Approximate values: calculated results with some random noise added.

As for F as an interstitial at the interface of In0.5Al0.5P on In0.5Ga0.5P(001) (1.55×10¹⁴ per cm²), the segregation energy E_seg from the In0.5Al0.5P interior with approximate r²SCAN comes out at -0.06 eV.
For Sb in place of Ge or Si at the interface of Si0.5Ge0.5 on Ge(001) (1.55×10¹⁴ per cm²) (remark: the alloy is an ordered stand-in), we find the approximate HSE06 segregation energy E_seg from the Si0.5Ge0.5 interior to be about 0.09 eV.
Next is a substitutional S impurity (Ge or Si site) at the Si0.5Ge0.5-on-Si(111) interface (sheet concentration of 1.95×10¹⁴ atoms/cm²) (remark: the alloy is an ordered stand-in), where approximate r²SCAN puts the E(impurity at interface) − E(impurity in bulk Si) at about -0.15 eV.
Estimated segregation energy E_seg from the GaAs interior for Sb substituting for As or P at the In0.5Ga0.5P/GaAs(001) interface (sheet concentration of 1.56×10¹⁴ atoms/cm²) (approximate r²SCAN): about -0.07 eV.
Approximate r²SCAN segregation energy E_seg from the AlAs interior for substitutional Bi on the As site at the AlAs/GaAs(001) interface (sheet concentration of 1.56×10¹⁴ atoms/cm²): about -0.37 eV.
Using approximate HSE06, we find that the E(impurity at interface) − E(impurity in bulk Ge) for O_i at the Ge/Si(001) heterointerface (sheet concentration of 1.69×10¹⁴ atoms/cm²) (remark: a nearly equal site gives another shift) is -1.8 eV.
We report the approximate r²SCAN E(impurity at interface) − E(impurity in bulk Ge) for Br as an interstitial at the interface of Ge on Si(110) (1.59×10¹⁴ per cm²) (remark: another sort of site lies lower) as about -0.01 eV.
The approximate r²SCAN data give the E(impurity at interface) − E(impurity in bulk Si) for the Si-on-Si0.75Ge0.25(001) heterojunction with Sn incorporated on an interfacial Ge or Si lattice site (sheet concentration of 1.66×10¹⁴ atoms/cm²) (remark: the alloy is an ordered stand-in) as about -0.04 eV.
Note on Zn in place of Al, Ga or In at the interface of In0.5Al0.5P on In0.5Ga0.5P(001) (1.55×10¹⁴ per cm²): segregation energy E_seg from the In0.5Al0.5P interior with approximate HSE06 is about -0.14 eV.
For substitutional Ga on Ge or Si sites at the Si0.5Ge0.5/Ge(001) interface (sheet concentration of 1.55×10¹⁴ atoms/cm²) (remark: the alloy is an ordered stand-in), the E(impurity at interface) − E(impurity in bulk Ge) at the approximate HSE06 level of theory is 0.0 eV.
